# Values estimated by a neural network for materials that may not exist

With ML-RPBE, we obtain for BaGeO₅Pr₂(101) surface in #127 an adsorption energy of O by RPBE of 0.2 eV.

Calculations on the (013) surface of Mn2Si in Pnma with ML-r²SCAN yield an adsorption energy of OOH by r2SCAN of 2.5 eV.

With ML-RPBE, we obtain for B₂O₆SnSr(10-14) surface in #148 an adsorption energy of O by RPBE of 3.1 eV.

Calculations on GeLiRhTi(001) surface in #5 with ML-RPBE yield an adsorption energy of H by RPBE of -0.5 eV.

Calculations on Co₂ScZn(100) surface in #225 with ML-r²SCAN yield an adsorption energy of H by r2SCAN of -0.8 eV.

Calculations on N₅NaSc₇Zr₄(101) surface in #131 with an ML model of the study of adsorption in HSE06+D4 (starting from r2SCAN+rVV10's structures) yield an adsorption energy of S by HSE06+D4 of -3.9 eV.

Calculations on CaFe₂Si₄Zn(001) surface in #62 with ML-RPBE yield an adsorption energy of CH3 by RPBE of 0.3 eV.

Calculations on Cl₂OPd₂(110) surface in #141 with an ML model of the study of adsorption in HSE06+D4 (starting from r2SCAN's structures) yield an adsorption energy of CO by HSE06+D4 of -1.5 eV.

With ML-r²SCAN, we obtain for CrCuGe(001) surface in #139 an adsorption energy of H by r2SCAN of 0.0 eV.

Calculations on Ce₂N₂Zr(01-18) surface in #166 with an ML model of the study of adsorption in HSE06+D4 (starting from r2SCAN's structures) yield an adsorption energy of CO by HSE06+D4 of -2.6 eV.

With ML-RPBE, we obtain for Hf₃Na₅Ta₂₂(112) surface in #75 an adsorption energy of H by RPBE of -0.8 eV.

Calculations on CCr₂Mg(11-21) surface in #164 with an ML model of the study of adsorption in HSE06+D4 (starting from r2SCAN's structures) yield an adsorption energy of H by HSE06+D4 of -1.0 eV.

With ML-r²SCAN, we obtain for AlFeMnNi(111) surface in #216 an adsorption energy of H by r2SCAN of -0.8 eV.

Calculations on Ag₄Mg₃Y(110) surface in #123 with ML-RPBE yield an adsorption energy of H by RPBE of -0.3 eV.

With ML-r²SCAN, we obtain for the (010) surface of VFe6Si5 in Immm an adsorption energy of OH by r2SCAN of -1.0 eV.

With an ML model of the study of adsorption in HSE06+D4 (starting from r2SCAN's structures), we obtain for Au₆Fe₇Si₃(001) surface in #123 an adsorption energy of O by HSE06+D4 of 2.6 eV.